Surrogate-model predictions

We ran estimated hybrid DFT (HSE06) on a pair made of an O-for-C substitution and an interstitial Cr atom in 4H-SiC (space group #186) and found that its binding energy E<sub>b</sub> (neutral defects, energy cost of separating the pair) is 1.84 eV.

When a pair made of a Be-for-Hf substitution and an Y-for-Hf substitution in HfO<sub>2</sub> (space group #29) is calculated with ML-hybrid DFT (HSE06), the binding energy E<sub>b</sub> (Be<sub>Hf</sub><sup>1+</sup> + Y<sub>Hf</sub><sup>0</sup> ⇌ (Be<sub>Hf</sub>-Y<sub>Hf</sub>)<sup>1+</sup>, energy cost of separating the pair) is 1.3 eV.

When Lu on La's site next to Zn on La's site in rhombohedral LaAlO3 (space group R-3c) is calculated with ML-hybrid DFT (HSE06), the binding energy E<sub>b</sub> (neutral defects, energy cost of separating the pair) is 0.08 eV.

When a pair made of a Zn-for-Zr substitution and an O interstitial in baddeleyite (ZrO<sub>2</sub>) is calculated with ML-predicted hybrid DFT (HSE06), the binding energy E<sub>b</sub> (Zn<sub>Zr</sub><sup>2-</sup> + O<sub>i</sub><sup>2-</sup> ⇌ (Zn<sub>Zr</sub>-O<sub>i</sub>)<sup>4-</sup>, energy cost of separating the pair) is -0.4 eV.